According to ML-DFT-r2SCAN, the (010) surface of K3Pt2O4 (Cmcm) has a work function of 2.0 eV.

At the ML-DFT-r2SCAN level, a (104) slab of AlGa3Mo4Rh8 (P4/mmm, No. 123) shows a work function of 4.8 eV.

According to ML-r2SCAN+rVV10 with HSE06 band edges, a hexagonal NbN(10-10)/cubic GaN(110) stack (remark: this method failed a lab check) has an electron barrier of 1.1 eV.

At the ML-r2SCAN+U level, KAg(SO4)2 (P-1, No. 2) (absolute temperature 300 K) shows an isotopically pure lattice thermal conductivity of 1.4 W/(m K).

According to ML-r2SCAN+rVV10, SiSb4Se7 (P1, No. 1) (remark: without LO-TO splitting) has a highest zone-center phonon frequency of 417 cm⁻¹.

According to ML-r2SCAN with HSE06 band edges, Re2P on Si(110) (remark: this method failed a lab check) has an electron barrier of 0.5 eV.

According to ML-r2SCAN+rVV10 with HSE06 band edges, a hexagonal Ru(10-11)/tetragonal AgYTe2(101) stack (remark: this method failed a lab check) has an electron barrier of 0.7 eV.

According to ML-r2SCAN+rVV10, glassy 54HfO2–46TeO2 (mol%) (remark: a learned potential made the glass) has a Young's modulus of 78 GPa.

At the ML-r2SCAN+rVV10 on a learned potential's paths level, potassium diffusion via vacancies in CsKPb2Cl6 (R3, No. 146) (ion charge: 1, path: the easiest) shows a migration barrier of 0.7 eV.

At the ML-r2SCAN+rVV10 level, fcc Ag(111) on a Sc3InSb(100) [Pm-3m] substrate, fit 3 (remark: this method failed a lab check) shows a work of separation of 2.0 J/m².

At the ML-DFT-r2SCAN level, Be4SiN4 (P6_3mc, No. 186) shows a bulk modulus of 236 GPa.

At the ML-r2SCAN+rVV10 with HSE06 band edges level, the Cd(0001)/tetragonal zirconia-type HfO2(001) interface shows an electron barrier of 1.2 eV.

At the ML-DFT-r2SCAN level, Zr4InSbN2 (P-6m2, No. 187) shows a bulk modulus of 145 GPa.

At the ML-DFT-HSE06 level, Ca5SiP4O17 (Pmm2, No. 25) shows an estimated band gap of 6.9 eV.

At the ML-r2SCAN+rVV10 level, ScTi2Se6 (C2/m, No. 12) shows an estimated band gap of 0.0 eV.

At the ML-DFT-r2SCAN level, Hf2Zr3Pt3 (P6_3/mcm, No. 193) shows an estimated band gap of 0.0 eV.

At the ML-DFT-r2SCAN level, a (001) slab of SrSc2Os3 (P4/mmm, No. 123) shows an adsorption energy of OOH by r2SCAN of 1.8 eV.

At the ML-DFT-r2SCAN level, a stack with a mixed oxide of boron (75%) and magnesium (25%) between amorphous SiO2 and amorphous HfO2 (remark: a learned potential made the glass; this method failed a lab check; the HfO2 is largely crystalline) shows a threshold shift of -0.27 V.

According to ML-r2SCAN+rVV10, glassy 75Ga2O3–25Al2O3 (mol%) (remark: a learned potential made the glass) has a density of 4.8 g/cm³.

At the ML-r2SCAN+rVV10 level, KLa2AgSe4 (Cmcm, No. 63) shows a formation energy of -1.8 eV per atom.

At the ML-DFT-r2SCAN level, MgIr2 on 6H-SiC(0001) shows an interface energy of 1.0 J/m².

According to ML-r2SCAN+rVV10, glassy 52La2O3–48Bi2O3 (mol%) (remark: a learned potential made the glass) has a formation energy of -2.5 eV/atom.

According to ML-DFT-r2SCAN, B3O3N (Pmc21) has a hole mass of 1.7 m_e.

At the ML-DFT-r2SCAN level, a stack with a mixed oxide of phosphorus (75%) and strontium (25%) between amorphous SiO2 and amorphous HfO2 (remark: a learned potential made the glass; this method failed a lab check; the HfO2 is largely crystalline) shows a threshold shift of -0.62 V.